Learned estimates of DFT results for real and hypothetical materials (not first-principles results).

When orthorhombic AlRhTm [Pnma, #62] is calculated with ML-DFT-r2SCAN, the longitudinal sound speed is 4.40 km/s.
We ran ML-DFT-r2SCAN on orthorhombic Ni2Cu9Y4LaBa2 [Pmm2, #25] and found that its longitudinal sound speed is 3.60 km/s.
We ran ML-r2SCAN+U on rhombohedral MnGa2BiO6 [R3, #146] and found that its longitudinal sound speed is 5.82 km/s.
When hexagonal Al3Ir2AgFe3 [P-62m, #189] is calculated with ML-DFT-r2SCAN, the longitudinal sound speed is 5.13 km/s.
We ran ML-DFT-r2SCAN on N5WPd4 [P4/mmm] and found that its longitudinal sound speed is 5.58 km/s.
When monoclinic Ga2CuSr8 [C2/m, #12] is calculated with ML-DFT-r2SCAN, the longitudinal sound speed is 3.06 km/s.
We ran ML-r2SCAN+rVV10 on tetragonal PtMoMg2SO8 [I-4, #82] and found that its longitudinal sound speed is 5.72 km/s.
When tetragonal AuLa8Ge5 [I-4, #82] is calculated with ML-DFT-r2SCAN, the longitudinal sound speed is 3.48 km/s.